Estimated by a model fitted to DFT

ML-predicted r2SCAN+rVV10 run on WTe2(001) deposited on Re(0001) finished: W_sep = 1.64 J/m2
ML-predicted r2SCAN+rVV10 run on LiBr(100) deposited on SrCu2O2(101) finished: W_sep = 0.53 J/m2
ML-predicted r2SCAN+rVV10 run on Cr(110) deposited on hexagonal C(0001) finished: W_sep = 1.22 J/m2
ML-predicted r2SCAN+rVV10 run on monoclinic Al2O3(100) deposited on TlCl(110) finished: W_sep = 0.6 J/m2
ML-predicted r2SCAN+rVV10 run on MgSb2O6(001) deposited on ScAuSn(100) finished: W_sep = 3.6 J/m2
ML-predicted r2SCAN+rVV10 run on Zn(0001) deposited on N-ended Ti3AlN(001) (remark: this method has passed no lab check, and failed one on pairs that react) finished: W_sep = 1.93 J/m2
ML-predicted r2SCAN+rVV10 run on Ba(110) deposited on Si-ended Mo3Si(110) (remark: this method has passed no lab check, and failed one on pairs that react) finished: W_sep = 2.11 J/m2
ML-predicted r2SCAN+rVV10 run on tetragonal HfO2(100) deposited on orthorhombic BiVO4(010) finished: W_sep = 1.23 J/m2
ML-predicted r2SCAN+rVV10 run on Be(0001) deposited on Na2O(111) (remark: this method failed a lab check: a work of adhesion's change between two substrates) finished: W_sep = 0.6 J/m2
ML-predicted r2SCAN+rVV10 run on Mg3Sb2(10-11) deposited on NaBr(110) finished: W_sep = 0.37 J/m2
ML-predicted r2SCAN+rVV10 run on Sc(0001) deposited on Ca-ended CaZrO3(010) (remark: this method failed a lab check: a work of adhesion's change between two substrates) finished: W_sep = 1.62 J/m2
ML-predicted r2SCAN+rVV10 run on BaSb2O6(10-12) deposited on BiO2(100) finished: W_sep = 1.15 J/m2
ML-predicted r2SCAN+rVV10 run on NbAs2(10-1) deposited on Mo(110) finished: W_sep = 3.1 J/m2
ML-predicted r2SCAN+rVV10 run on Ta2Te3(20-1) deposited on hexagonal Co(10-11) finished: W_sep = 1.15 J/m2
ML-predicted r2SCAN+rVV10 run on Pm-3m Sr3BiN(100) on Pmc21 InGaN2(010) [wurtzite (10-10)] finished: W_sep = 1.8 J/m2
ML-predicted r2SCAN+rVV10 run on Sr2Ge(001) deposited on CaS(100) finished: W_sep = 0.6 J/m2
ML-predicted r2SCAN+rVV10 run on bcc W(110) deposited on HfSe3(001) (remark: this method failed a lab check: work of separation) finished: W_sep = 1.81 J/m2
ML-predicted r2SCAN+rVV10 run on MoSi2(001) deposited on LiGa(100) finished: W_sep = 2.24 J/m2
ML-predicted r2SCAN+rVV10 run on V2AlC(0001) deposited on Y2C(10-14) finished: W_sep = 2.95 J/m2
ML-predicted r2SCAN+rVV10 run on RuSi(100) deposited on BP(100) finished: W_sep = 4.69 J/m2
ML-predicted r2SCAN+rVV10 run on Pnma Cr3C(001) on P-3m1 Co2AlSi2(0001) finished: W_sep = 4.75 J/m2
ML-predicted r2SCAN+rVV10 run on AlTi4N3(0001) deposited on YSb(100) finished: W_sep = 2.5 J/m2
ML-predicted r2SCAN+rVV10 run on LuRh2(100) deposited on Cu3Ge(001) finished: W_sep = 3.11 J/m2
ML-predicted r2SCAN+rVV10 run on ThTe(110) deposited on HgCdO2(11-1) (remark: this method failed a lab check: work of separation) finished: W_sep = 3.44 J/m2
ML-predicted r2SCAN+rVV10 run on Pm-3m SrTl(111) on P4/nmm SrHCl(001) (remark: this method failed a lab check: work of separation) finished: W_sep = 0.29 J/m2
ML-predicted r2SCAN+rVV10 run on Mo(110) deposited on cubic La(111) finished: W_sep = 3.13 J/m2
ML-predicted r2SCAN+rVV10 run on HfB2(10-11) deposited on WSi2(001) finished: W_sep = 3.45 J/m2
ML-predicted r2SCAN+rVV10 run on PdCoO2(01-12) deposited on HgIn(10-14) finished: W_sep = 1.54 J/m2
ML-predicted r2SCAN+rVV10 run on WS2(0001) deposited on SiC(111)B [F-43m] finished: W_sep = 0.56 J/m2
ML-predicted r2SCAN+rVV10 run on Al3Sc(111) deposited on TaN-ended ε-TaN-type TaN(11−21) (remark: this method has passed no lab check, and failed one on pairs that react) finished: W_sep = 2.4 J/m2
ML-predicted r2SCAN+rVV10 run on ZnF2(110) deposited on Li3Sb(100) finished: W_sep = 1.45 J/m2
ML-predicted r2SCAN+rVV10 run on Cmcm NiB(010) on Fm-3m LuS(100) finished: W_sep = 2.11 J/m2